{"formula": "rhombohedral Ru2CrNb3", "sg": "R-3m", "xc": "ML-r2SCAN", "shear modulus [GPa]": 90}
{"formula": "monoclinic ytterbium oxyhydroxide", "sg": "P21/m", "case": "(10-1) surface", "xc": "ML-r2SCAN", "surface energy [J/m2]": 0.75}
{"formula": "monoclinic PdRhCa4", "sg": "C2/c", "xc": "ML-r2SCAN", "plasma frequency [eV]": 2.80}
{"formula": "Ge(110) [Fd-3m] grown on LaAlO3(110) [Pm-3m]", "xc": "ML-r2SCAN+rVV10 with HSE06 band edges", "valence offset (film less substrate) [eV]": 4.14}
{"formula": "AlRu–Al2O3 interface", "xc": "ML-r2SCAN", "remark": "a learned potential made the glass; this method failed a lab check", "effective work function [eV]": 3.94}
{"formula": "monoclinic GaBe2AuTe4", "sg": "Pc", "case": "hydrogen in an interstitial position (H(i))", "xc": "an ML model of the study of a defect (r2SCAN, against HSE06's band edges)", "remark": "further charges may be stable", "defect's formation energy in mid-gap, under the growth that favours it [eV]": 1.72}
{"formula": "InGaSb2(100) [P-4m2] [zincblende (110)] grown on Pr2O3(0001) [P-3m1]", "xc": "ML-r2SCAN+rVV10 with HSE06 band edges", "remark": "4f levels left out", "valence offset (film less substrate) [eV]": 2.87}
{"formula": "orthorhombic SrW3O7", "sg": "C2221", "case": "tungsten-on-strontium antisite (W(Sr))", "xc": "ML-HSE06", "remark": "further charges may be stable", "transition level above valence band (0/-1) [eV]": 1.57}
{"formula": "tau-phase Co21U2B6", "case": "(100) surface", "xc": "ML-r2SCAN", "work function [eV]": 4.23}
{"formula": "La6Ir3SeS2", "sg": "C2/m", "case": "(100) surface", "xc": "ML-r2SCAN", "surface energy [J/m2]": 0.70}
{"formula": "Ga0.12Te0.88 glass", "xc": "ML-r2SCAN+D3", "remark": "a learned potential made the glass", "predicted gap without tail states [eV]": 0.86}
{"formula": "triclinic Pt9ZrMg2", "sg": "P-1", "xc": "ML-r2SCAN", "plasma frequency [eV]": 3.75}